Machine-learning estimates, not calculations

monoclinic ZrO2, Te on O's site next to interstitial Cr by ML-HSE06 → binding energy for Te_O(0) + Cr_i(+2) → Te_O–Cr_i(+2) 0.61 eV